Machine-learning estimates, not calculations

Crystal	Theory	Remark	Work of separation [J m-2]
hexagonal NbN(10-10) on a TiAlN2(001) [rock salt (100)] substrate	ML-r2SCAN+rVV10	-	4.25
HfSi(110) on a Cu(110) substrate	ML-r2SCAN+rVV10	-	3.21
TiH2(101) on a Ti5Al2C3(0001) substrate	ML-r2SCAN+rVV10	-	3.87
P63/mmc Ti2AlN(0001) on R-3m NaTmS2(0001)	ML-r2SCAN+rVV10	this method failed a lab check: work of separation	1.39
Pnma IrSi(010) on Pm-3m ErMg(111)	ML-r2SCAN+rVV10	-	3.53
WC(10-10) on an As2O5(100) substrate	ML-r2SCAN+rVV10	this method failed a lab check: work of separation	1.64
CaAg(010) on a LaPd3(111) substrate	ML-r2SCAN+rVV10	-	1.83
ZrW2(100) on a Nb3Sn(110) substrate	ML-r2SCAN+rVV10	-	5.78
Al(001) deposited on SiO2(110) (rutile type)	ML-r2SCAN+rVV10	this method failed a lab check: a work of adhesion's change between two substrates	0.95
Ag(111) on a Lu2WO6(100) substrate	ML-r2SCAN+rVV10	this method failed a lab check: work of separation	0.79
Zr2Ni(110) on a PrB6(111) substrate	ML-r2SCAN+rVV10	-	3.23
Pm-3m SrHg(110) on Pn-3m SiC2N4(110)	ML-r2SCAN+rVV10	this method failed a lab check: work of separation	1.18
ZrSe2(0001) on a CdTe(110) substrate	ML-r2SCAN+rVV10	-	0.21
KLuS2(10-14) on a hexagonal Si3N4(10-10) substrate	ML-r2SCAN+rVV10	-	1.37
Ba2Nb5O9(001) on a HfN(100) substrate	ML-r2SCAN+rVV10	-	1.5
NaBiO3(0001) on an IrF3(0001) substrate	ML-r2SCAN+rVV10	-	0.91
Nb3S4(10-10) on a LaOF(100) substrate	ML-r2SCAN+rVV10	this method failed a lab check: work of separation	1.26
Nb2GaC(0001) on a ZrIr3(111) substrate	ML-r2SCAN+rVV10	-	5.4
Rh(001) deposited on β-YF3-structured YF3(111)	ML-r2SCAN+rVV10	this method failed a lab check: a work of adhesion's change between two substrates	0.74
Pn-3m Cu2O(111) on P-3m1 CaMg2N2(0001)	ML-r2SCAN+rVV10	-	1.58
ThNi2(10-11) on a BaSiN2(010) substrate	ML-r2SCAN+rVV10	this method failed a lab check: work of separation	0.71
BaTiF6(11-20) on a Rb2HgO2(101) substrate	ML-r2SCAN+rVV10	-	0.18
TaGe2(0001) on a Th2N2Te(102) substrate	ML-r2SCAN+rVV10	this method failed a lab check: work of separation	1.34
IrO2(100) on a KZnF3(100) substrate	ML-r2SCAN+rVV10	this method failed a lab check: work of separation	1.13